| formula | symmetry | method | result |
|---|---|---|---|
| Hf2GeCu | P4/mmm | ML-r2SCAN | interband ε2 (0.5 eV) 53 |
| CaAu3Cu2 | P4/nmm | ML-r2SCAN | interband ε2 (1.5 eV) 18.6 |